Machine-learning estimates, not calculations

With ML-estimated r2SCAN+rVV10, we obtain for Nb₂B₃(010) (Cmcm)/BeTe(110) (F-43m) (remark: this method failed a lab check: work of separation) an ideal work of separation of 2.1 J m-2.